amorphous Sb68Ta32 oxide was studied in an ML model of a learned potential, where its mass per unit volume equals 5.19 g/cm3.
a Bi2Se(201) slab (C2/m, No. 12) was studied in ML-RPBE, where its ΔE_ads(OH) at the RPBE level equals 0.53 eV.
Within ML-r²SCAN+rVV10, GaMg5H4IO4 (P6_3, No. 173) is found to have a ΔHf of -1.62 eV per atom.
Within ML-r2SCAN meta-GGA, HgMgNaTlS4 (I-4, No. 82) is found to have a predicted band gap of 1.44 eV.
Cu2In3Nb15S30 (P6_3/mcm, No. 193) was studied in ML-r²SCAN+rVV10, where its average linear thermal expansion coefficient at 300 K equals 10.9 ppm/K.
Within ML-r2SCAN meta-GGA, a-Al2O3 covered by crystalline Nb3Au, interfacial oxygen 4.5 nm⁻² (remark: a learned potential made the glass) is found to have an ideal work of separation with unrelaxed surfaces of 2.31 J/m².
Si0.67Al0.26Sc0.07O1.055N0.52 glass was studied in ML-HSE06 hybrid DFT (remark: a learned potential made the glass), where its predicted energy gap including band tails equals 4.30 eV.
Within ML-HSE06 + spin-orbit coupling, the In0.1875Al0.625Ga0.1875As/GaSb0.1875P0.8125 interface, pseudomorphic on GaAs(001) (remark: this method failed a lab check) is found to have a valence band offset (In0.1875Al0.625Ga0.1875As relative to GaP0.8125Sb0.1875) of -0.29 eV.
Within ML-r2SCAN meta-GGA, an Y4NbZr5(101) slab (P4/m, No. 83) is found to have a γ_surf of 1.35 J/m².
The (10-10) surface of Ag4CrTe5 (P63/mmc) was studied in ML-r²SCAN+rVV10, where its γ_surf equals 0.43 J/m².
Promethium on the bismuth site in FeBiS3 (P2_1/m, No. 11) (growth conditions most conducive to defect formation) was studied in ML-r²SCAN+rVV10 with HSE06 band edges (remark: further charges may be stable), where its formation energy for EF in the middle of the band gap equals 0.33 eV.
Within ML-r2SCAN meta-GGA, a CuAg2Ru(001) slab (P4/mmm, No. 123) is found to have an energy of fluorine adsorption with the regularized-restored SCAN (r²SCAN) functional of -0.31 eV.